Estimates for ideal, clean interfaces

ML-predicted r2SCAN+rVV10 predicts that L12 VIr3(100) deposited on cubic LaMg2(100) has an interfacial work of separation of 3.96 J/m2.

ML-predicted r2SCAN+rVV10 predicts that Ca(111) deposited on CoSi(110) (FeSi type) (remark: this method has passed no lab check, and failed one on pairs that react) has an interfacial work of separation of 2.45 J/m2.

ML-predicted r2SCAN+rVV10 gives cubic Fe(110) deposited on cubic CdSe(111)A (remark: this method failed a lab check: work of separation) an interfacial work of separation of 1.67 J/m2.

ML-predicted r2SCAN+rVV10 predicts that P42/mnm ZnF2(100) on P42/mnm MgSb2O6(100) has an interfacial work of separation of 2.33 J/m2.

ML-predicted r2SCAN+rVV10 predicts that TaN(11-20) (P-6m2) deposited on orthorhombic TiSi(110) has an interfacial work of separation of 3.25 J/m2.

ML-predicted r2SCAN+rVV10 predicts that rhombohedral RbErS2(0001) deposited on rhombohedral MgTiO3(0001) has an interfacial work of separation of 0.53 J/m2.

ML-predicted r2SCAN+rVV10 predicts that tetragonal Sn(110) deposited on tetragonal W2B(211) has an interfacial work of separation of 2.79 J/m2.

ML-predicted r2SCAN+rVV10 predicts that orthorhombic ThSe2(101) deposited on orthorhombic SrGa2Te4(010) has an interfacial work of separation of 0.39 J/m2.

ML-predicted r2SCAN+rVV10 gives cubic AuZn(110) deposited on hexagonal MoS2(0001) (remark: this method failed a lab check: work of separation) an interfacial work of separation of 0.52 J/m2.

ML-predicted r2SCAN+rVV10 gives bcc Mo(111) deposited on cubic Mg2Ge(111) (remark: this method failed a lab check: work of separation) an interfacial work of separation of 3.14 J/m2.

ML-predicted r2SCAN+rVV10 gives cubic Nb3Sn(100) deposited on tetragonal AgYTe2(001) (remark: this method failed a lab check: work of separation) an interfacial work of separation of 1.76 J/m2.

ML-predicted r2SCAN+rVV10 predicts that Ir(111) on MgO(001) (rock salt structure) (remark: this method failed a lab check: a work of adhesion's change between two substrates) has an interfacial work of separation of 1 J/m2.

ML-predicted r2SCAN+rVV10 gives fcc Co(110) deposited on hexagonal CuAlO2(10-10) (remark: this method failed a lab check: work of separation) an interfacial work of separation of 1.3 J/m2.

ML-predicted r2SCAN+rVV10 gives γ′-Cu3Al(100) deposited on α-Pa(101) an interfacial work of separation of 3.29 J/m2.

ML-predicted r2SCAN+rVV10 gives orthorhombic Cr3C2(001) deposited on hexagonal PtSb(10-10) an interfacial work of separation of 2.49 J/m2.

ML-predicted r2SCAN+rVV10 gives tetragonal Nb5Se4(100) deposited on hexagonal Mg(10-10) an interfacial work of separation of 0.63 J/m2.